{"compound": "C4H11NO2", "space_group": "P21/c", "system": "P substituting for H (P_H), at the chemical potential limit most favorable to the defect", "method": "ML-r2SCAN with HSE06 band edges", "remark": "further charges may be stable", "E_form (E_F at midgap) [eV]": 1.98}
{"compound": "P6/mmm YSi2(11-20) on Fm-3m BaTe(100)", "method": "ML-r2SCAN+rVV10 with HSE06 band edges", "remark": "this method failed a lab check", "electron injection barrier [eV]": 0.68}
{"compound": "ZrSiO3", "space_group": "R-3", "system": "(11-20) surface plane, from the bulk band edges", "method": "ML-r2SCAN+U", "E_vac − E_VBM [eV]": 4.79}
{"compound": "GaSe(0001) [P63/mmc] covered by InGaP2(100) [P-4m2] [zincblende (110)]", "method": "ML-r2SCAN+rVV10", "remark": "this method failed a lab check", "work of separation [J m⁻²]": 0.25}
{"compound": "BaLaAuSeS2", "space_group": "Cmcm", "system": "Zr on La's site, in the growth that favours it most", "method": "ML-r2SCAN+rVV10 with HSE06 band edges", "remark": "further charges may be stable", "E_form (E_F at midgap) [eV]": 1.25}
{"compound": "CuBe2GaTe4", "space_group": "I-4", "system": "Zn on Ga's site", "method": "an ML model of the study of a defect (r2SCAN, against HSE06's band edges)", "remark": "further charges may be stable", "E_f(defect) at E_F = (E_V + E_C)/2 for the most favorable chemical potentials [eV]": -0.27}
{"compound": "HfZrO4(101) [P-1] [baddeleyite (-101)] covered by W5Si3(100) [I4/mcm]", "method": "ML-r2SCAN+rVV10", "remark": "this method failed a lab check", "work of separation [J m⁻²]": 1.66}
{"compound": "F-43m InP(111)B on F-43m CuBr(110)", "method": "ML-r2SCAN+rVV10 with HSE06 band edges", "band offset VBM(InP) − VBM(CuBr) [eV]": -0.03}
{"compound": "solid solution of tantalum in aluminum at a temperature of 500 K", "method": "ML-r2SCAN meta-GGA", "free energy change per solute atom on segregation from the bulk to grain boundaries [eV]": -0.32}
{"compound": "Al2(CN2)C", "space_group": "P-4m2", "system": "at 300 K", "method": "ML-r2SCAN meta-GGA", "isotope-pure lattice thermal conductivity (LTC) [W/m·K]": 53}
{"compound": "Mg2Co3", "space_group": "Cmmm", "system": "(170) surface", "method": "ML-r2SCAN+rVV10", "surface energy [J m⁻²]": 1.51}
{"compound": "single-layer MoSi2N4 on a VS2 electrode", "method": "ML-r2SCAN+rVV10", "unrelaxed work of adhesion [J m⁻²]": 0.32}
{"compound": "In0.0625Al0.9375As0.5P0.5–Al0.9375Ga0.0625As0.9375P0.0625 heterointerface on GaAs(001)", "method": "ML-HSE06 + SOC", "remark": "this method failed a lab check", "band offset VBM(In0.0625Al0.9375As0.5P0.5) − VBM(Al0.9375Ga0.0625As0.9375P0.0625) [eV]": -0.16}
{"compound": "CsTaB2O6", "space_group": "Pmn21", "system": "W substituting for Ta (W_Ta)", "method": "ML-HSE06 hybrid DFT", "remark": "further charges may be stable", "(+/0) CTL above the VBM [eV]": 3.81}
{"compound": "germanium-phosphorus-tellurium-selenium glass (18 at.% Ge, 6 at.% P, 67 at.% Te and 9 at.% Se)", "method": "ML-r2SCAN+rVV10", "remark": "a learned potential made the glass", "density (d) [g/cm³]": 5.22}
{"compound": "Ca4MgTi15O30", "space_group": "R3", "method": "ML-r2SCAN+U", "bulk modulus K [GPa]": 141}
{"compound": "LaRhPdIn", "space_group": "R-3m", "method": "ML-r2SCAN meta-GGA", "ΔE_f [eV/atom]": -0.74}
{"compound": "ZnBeOS", "space_group": "P21", "system": "Be on Zn's site", "method": "ML-r2SCAN with HSE06 band edges", "remark": "further charges may be stable", "(+/0) CTL above the VBM [eV]": 0.35}
{"compound": "In0.0625Al0.125Ga0.8125As0.3125P0.6875–In0.25Al0.375Ga0.375P heterointerface on InP(001)", "method": "ML-HSE06 + SOC", "remark": "this method failed a lab check", "band offset VBM(In0.0625Al0.125Ga0.8125As0.3125P0.6875) − VBM(In0.25Al0.375Ga0.375P) [eV]": 0.30}
{"compound": "Sr5Y6As3O22", "space_group": "P63/m", "method": "ML-r2SCAN meta-GGA", "ΔE_f [eV/atom]": -2.96}
{"compound": "Bi3AsS6", "space_group": "Cm", "method": "ML-r2SCAN+D4", "G [GPa]": 15.1}
{"compound": "MnPt6Zn", "space_group": "P1", "method": "ML-r2SCAN meta-GGA", "ΔE_f [eV/atom]": -0.39}
{"compound": "silicon-arsenic-tellurium glass (15 at.% Si, 10 at.% As and 75 at.% Te)", "method": "an ML model of a learned potential", "mass per unit volume [g/cm³]": 5.03}
{"compound": "InAlAs (In fraction 0.625)–In0.6875Al0.1875Ga0.125As0.8125Sb0.1875 heterointerface on InAs0.25P0.75(001)", "method": "ML-HSE06 + SOC", "remark": "this method failed a lab check", "band offset CBM(In0.6875Al0.1875Ga0.125As0.8125Sb0.1875) − CBM(In0.625Al0.375As) [eV]": -0.20}